Estimates for ideal, clean interfaces

ML-r²SCAN+rVV10 run on film of cubic TiRu(100) on 6H SiC(10-10) (remark: this method failed a lab check: work of separation) finished: interfacial work of separation = 5.2 J m-2
ML-r²SCAN+rVV10 run on film of fcc Ag(100) on TiSi2(111) [Fddd] finished: interfacial work of separation = 1.8 J m-2
ML-r²SCAN+rVV10 run on film of cubic RuAl(111) on β-W(100) finished: interfacial work of separation = 6.1 J m-2
ML-r²SCAN+rVV10 run on P63mc MoN(11-20) on Pnnm FeP2(010) (remark: this method failed a lab check: work of separation) finished: interfacial work of separation = 2.8 J m-2
ML-r²SCAN+rVV10 run on film of cubic Nb3Ge(100) on bcc W(100) finished: interfacial work of separation = 5.7 J m-2
ML-r²SCAN+rVV10 run on film of hexagonal Ti(0001) on cubic K2SiF6(110) (remark: this method failed a lab check: work of separation) finished: interfacial work of separation = 0.5 J m-2
ML-r²SCAN+rVV10 run on film of cubic LiCl(100) on cubic BaS(100) finished: interfacial work of separation = 0.35 J m-2
ML-r²SCAN+rVV10 run on film of rhombohedral Bi4Se3(0001) on oP10-CrB4(001) finished: interfacial work of separation = 1.13 J m-2
ML-r²SCAN+rVV10 run on P63/mmc Mg(0001) on P6/mmm SrPd5(10-10) finished: interfacial work of separation = 3.38 J m-2
ML-r²SCAN+rVV10 run on P-3m1 SnSe2(0001) on F-43m AlAs(111)A finished: interfacial work of separation = 1.05 J m-2
ML-r²SCAN+rVV10 run on R-3m Bi(0001) on Fm-3m Rb2PtCl6(111) (remark: this method failed a lab check: work of separation) finished: interfacial work of separation = 0.3 J m-2
ML-r²SCAN+rVV10 run on film of trigonal Er2O2Se(0001) on orthorhombic GeS(100) finished: interfacial work of separation = 0.45 J m-2
ML-r²SCAN+rVV10 run on P4/mmm TaRu(110) on Fm-3m SrSe(100) (remark: this method failed a lab check: work of separation) finished: interfacial work of separation = 1.43 J m-2
ML-r²SCAN+rVV10 run on film of fluorite-type NiSi2(110) on cubic ScS(100) finished: interfacial work of separation = 1.53 J m-2
ML-r²SCAN+rVV10 run on film of CrB-type TaB(010) on tetragonal Sr2Nb5O9(001) finished: interfacial work of separation = 2.53 J m-2
ML-r²SCAN+rVV10 run on film of orthorhombic ScAlO3(110) on rhombohedral MgTiO3(0001) finished: interfacial work of separation = 2.08 J m-2